Machine-learning estimates for real and hypothetical materials (not simulated directly):

Q: What does ML-HSE06+SOC give for In0.8125Al0.1875As/In0.625Al0.375As0.25P0.75 on GaSb(001) (remark: this method failed a lab check)?
A: The conduction band offset E_c(In0.625Al0.375As0.25P0.75) − E_c(In0.8125Al0.1875As) is 0.5 eV.

Task: estimate the ML-HSE06+SOC result for In0.3125Ga0.6875Sb/In0.0625Al0.9375Sb on InP(001) (remark: this method failed a lab check).
Answer: conduction band offset E_c(In0.0625Al0.9375Sb) − E_c(In0.3125Ga0.6875Sb) 0.1 eV